A fitted model's guesses for real and hypothetical materials (not calculations)

* Cs3VO(CO3)(O2)2 in No. 8, (010) surface: ML-r2SCAN half the trace of the surface stress tensor (tensile positive) 0.23 N/m
* Ti4F20AgAu11In4 in P4/mmm: ML-r2SCAN crystal density 8.31 g/cm3
* Cr2Ge in Cmcm: ML-r2SCAN R(550 nm) 50.2 %
* Mg3Se2Te in P3m1: ML-r2SCAN+rVV10 crystal density 3.54 g/cm3
* zinc palladium scandium nitride ZnPdScN4 in No. 15: ML-r2SCAN lattice vibrational free energy at 600 K -42 meV atom⁻¹
* Rb3K(SeO3)2 in No. 164: ML-r2SCAN shifted to the HSE06 gap refractive index perpendicular to the c axis at 589 nm 1.69
* Ca2ZrTaO6 in Fm-3m, (110) surface: ML-r2SCAN half the trace of the surface stress tensor (tensile positive) 1.37 N/m
* rock salt-structured SrO(001) covered by Sn(100): ML-r2SCAN+rVV10 (remark: this method failed a lab check) work of adhesion (limited to the metal's work of cohesion) 0.66 J/m2